ML-r²SCAN with HSE06 band edges gives N incorporated on the O sublattice (N_O) in ZrSiO₄ [I4₁/a, #88] (remark: further charges may be stable) an E(1+/0) - E_VBM of 1.44 eV.

ML-r²SCAN predicts that amorphous SiO2/HfO2 with an oxide layer of 75% Ga and 25% P (remark: a learned potential made the glass; this method failed a lab check; the HfO2 is largely crystalline) has a Vt shift of -0.002 V.

ML-r²SCAN predicts that Ba₃In₂Sn₂ [Immm, #71] has a modulus of rigidity of 20.2 GPa.

ML-r²SCAN+rVV10 predicts that Ca₂SiTe₄ [Pnma, #62] has an effective mass of holes of 1.01 m₀.

ML-r²SCAN+rVV10 with HSE06 band edges predicts that N on Se's site in BaIn2Se4 [Fddd] (remark: further charges may be stable) has an acceptor ionization energy (0/1-) of 0.92 eV.

ML-r²SCAN predicts that a-Si₀.₇Ti₀.₂₆Ba₀.₀₄O₁.₉₆ (remark: a learned potential made the glass) has a static relative permittivity εr of 6.40.

ML-r²SCAN gives Sr2Ni6B [Fm-3m] a bulk modulus B0 of 107 GPa.

ML-r²SCAN gives Cu₂Mg₇Ti₉N₁₈ [C2/m, #12] an unscreened plasma frequency of 1.75 eV.

ML-r²SCAN predicts that Li in Pt at 750 K has a grain boundary segregation free energy of 0.03 eV.

ML-r²SCAN predicts that amorphous La68Ni32 oxynitride with 50% N (remark: a learned potential made the glass) has a static relative permittivity εr of 25.9.

ML-HSE06 gives La₃CaPdPtSn₃ [P6̄, #174] an estimated bandgap energy of 0.00 eV.

ML-r²SCAN predicts that LiTbNi₂Ge₂ [Pmc2₁, #26] has a ΔHf of -0.62 eV/atom.

ML-r²SCAN predicts that Lu₂Ge₂Bi₂Te₇O₃ [C2/m, #12] has a clamped-ion permittivity ε∞ computed with the r2SCAN functional of 12.7.

ML-HSE06 + spin-orbit coupling gives the junction between InₓGa₁₋ₓAs (x = 0.625) and In₀.₄₃₇₅Al₀.₅₆₂₅As₀.₅₆₂₅Sb₀.₄₃₇₅ on a (001) InAs substrate (remark: this method failed a lab check) a valence band discontinuity ΔEv (positive if higher in In₀.₆₂₅Ga₀.₃₇₅As) of 0.04 eV.

ML-r²SCAN with HSE06 band edges predicts that Li on Zn's site in MgHgZn2S4 [I-42m] (in the growth that favours it most) (remark: further charges may be stable) has a formation energy with the Fermi level at midgap of 0.17 eV.

an ML model of a learned potential gives amorphous Si50Y26In24 oxynitride with 6% N a mass density of 3.80 g/cm³.

ML-r²SCAN with HSE06 band edges predicts that Sb incorporated on the Ge sublattice (Sb_Ge) in AgGaGeS₄ [I4̄, #82] (under the most favorable growth conditions for the defect) (remark: further charges may be stable) has a formation energy with the Fermi level at midgap of 1.10 eV.

ML-r²SCAN gives a BaBeO₂(110) slab [I4̄2d, #122] an ionization potential of 3.70 eV.

ML-HSE06 + spin-orbit coupling predicts that the junction between ZnₓCd₁₋ₓS (x = 0.5) and InₓAl₁₋ₓSb (x = 0.625) on a (001) GaSb substrate (remark: this method failed a lab check) has a valence band discontinuity ΔEv (positive if higher in Zn₀.₅Cd₀.₅S) of -1.69 eV.

ML-r²SCAN+U predicts that Na₇O₂Br₃ [I4/mmm, #139] has an estimated bandgap energy of 2.59 eV.

ML-r²SCAN predicts that Ti₄MnIr₅ [Pmmm, #47] has a ΔHf of -0.85 eV/atom.

ML-r²SCAN gives Y3ZrGeTe5 [I4/mmm] an electron-phonon resistivity at 300 K of 55 micro-ohm cm.

ML-r²SCAN, from the Fermi surface predicts that VPd2Rh8Ir [P4/mmm] has an average Drude plasma frequency of 5.74 eV.

ML-r²SCAN+rVV10 gives Sr₁₅In₂B₃I₁₅N₁₀ [P6̄m2, #187] an effective mass of electrons of 0.47 m₀.